Surrogate-model predictions

## Pt(111)/IrGe(001)
estimated r2SCAN+rVV10 results
work of separation: 3.32 J/m²

## Sr2In2O5(100)/CuAlSe2(101)
estimated r2SCAN+rVV10 results
work of separation: 2.46 J/m²

## VN(100)/LaCuOS(001)
estimated r2SCAN+rVV10 results
remark: this method failed a lab check: work of separation
work of separation: 1.44 J/m²

## V6C5(0001)/ZnTe(100)
estimated r2SCAN+rVV10 results
remark: this method failed a lab check: work of separation
work of separation: 1.19 J/m²

## Pm-3m RuAl(110) on Fm-3m YSb(100)
estimated r2SCAN+rVV10 results
work of separation: 2.31 J/m²

## Pd(100)/Co3O4(110)
estimated r2SCAN+rVV10 results
remark: this method failed a lab check: work of separation
work of separation: 2.11 J/m²

## Fm-3m HfC(100) on P-3m1 PtSe2(0001)
estimated r2SCAN+rVV10 results
work of separation: 0.86 J/m²

## Mo2N(001)/Fe4N(100)
estimated r2SCAN+rVV10 results
work of separation: 4.2 J/m²